Estimates, from a fitted model

For each compound: ML-estimated lattice constant a [nm]; ML-estimated Young's modulus [gigapascals]; ML-estimated temperature of fusion [K]
cubic Cr4Ca3AgO12 (Im-3, #204) is 0.79, 213, 1700
tetragonal GaH4NF4 (P42/mbc, #135) is 0.571, 56, 620
tetragonal BiFeO2Br (I4/mmm, #139) is 0.409, 66, 1200
cubic PH4Pt (F-43m, #216) is 0.67, 49.4, 540
tetragonal BaGeS2F (P4/nmm, #129) is 0.73, 50.1, 1200
tetragonal FeCaAsO (P4/nmm, #129) is 0.386, 102, 1500
trigonal Al3Pt0.08Pd1.92 (P-3m1, #164) is 0.431, 187, 1600
cubic Ru4TbSi12 (Im-3, #204) is 0.81, 240, 1700
tetragonal EuNdKH2O2 (I4/mmm, #139) is 0.395, 76, 1400
tetragonal YCu3.85Ga8.15 (I4/mmm, #139) is 0.84, 143, 1000
cubic Li0.92Ag0.08Cl (Fm-3m, #225) is 0.75, 40.7, 740
R-3m TiW2O6 is 0.455, 250, 1900
rhombohedral In3Tl2SbS8 (R-3m, #166) is 0.73, 41.6, 970
hexagonal Zn0.25Ni1.75Mo3O8 (P63mc, #186) is 0.571, 165, 1600
cubic Ag0.5In0.5 (Fm-3m, #225) is 0.460, 49.2, 680
tetragonal PbYb2Si2 (P4/mbm, #127) is 0.63, 91, 1400
tetragonal HoAsS (P4/nmm, #129) is 0.384, 132, 1900
cubic AlK3N2 (Ia-3, #206) is 0.77, 48.7, 1000
tetragonal Au5GaSc2C2 (P4/mbm, #127) is 0.65, 108, 1300
P63/mmc Ir0.2Re0.8 is 0.302, 528, 3000
cubic VSr2SmO6 (Fm-3m, #225) is 0.81, 141, 2100
cubic N0.5Ga0.5Si (P213, #198) is 0.521, 205, 1400
tetragonal Nb0.6Ta0.4BO4 (I41/amd, #141) is 0.64, 391, 1800
Fm-3m Ho3Pd20P6 is 0.84, 128, 1600